Neural-network predictions for possibly hypothetical materials (not simulated directly).

Task: estimate the ML-r2SCAN+rVV10 result for lanthanum oxide (0001) [P-3m1] with a scandium nitride (100) [Fm-3m] overlayer (remark: this method failed a lab check).
Answer: work of separation 1.09 J/m^2

Q: What does ML-r2SCAN+rVV10 give for copper germanium sulfide (010) [Cc] with a praseodymium hexaboride (111) [Pm-3m] overlayer (remark: this method failed a lab check)?
A: The work of separation is 1.07 J/m^2.